Output of a DFT surrogate

1. Rh(111)/Mo2C(111) (ζ-Fe2N structure) stack: ML-r2SCAN+rVV10 (remark: this method failed a lab check) interfacial cleavage energy 4.26 J m-2
2. Co(0001)/Ga2O3(11−20) (corundum structure) stack: ML-r2SCAN+rVV10 (remark: this method failed a lab check) interfacial cleavage energy 1.74 J m-2
3. Na(110)/PbF2(111) (fluorite structure) stack: ML-r2SCAN+rVV10 (remark: this method failed a lab check) interfacial cleavage energy 0.60 J m-2
4. W(110)/HfN(110) (rock salt structure) stack: ML-r2SCAN+rVV10 (remark: this method failed a lab check) interfacial cleavage energy 4.26 J m-2
5. Ni(001)/Si-terminated La2SiO5(010) (X1 oxyorthosilicate structure) stack: ML-r2SCAN+rVV10 (remark: this method failed a lab check) interfacial cleavage energy 1.24 J m-2
6. CuPd(110)/LiF(001) (rock salt structure) stack: ML-r2SCAN+rVV10 (remark: this method failed a lab check) interfacial cleavage energy 0.46 J m-2
7. Cu(001)/SrF2(110) (fluorite structure) stack: ML-r2SCAN+rVV10 (remark: this method failed a lab check) interfacial cleavage energy 0.49 J m-2
8. K(110)/LiAlO2(100) (γ-LiAlO2 structure) stack: ML-r2SCAN+rVV10 (remark: this method failed a lab check) interfacial cleavage energy 0.20 J m-2